compound & symmetry & theory & remark & result \\
\hline
hexagonal Ta$_{4}$BeB$_{7}$ & P6$_{3}$/mmc & ML-r2SCAN & - & formation enthalpy -0.7 eV/atom \\
Sb$_{29}$Te$_{10}$Se$_{61}$ glass (at.%) & - & ML-r2SCAN+rVV10 & a learned potential made the glass & tensile modulus 20 GPa \\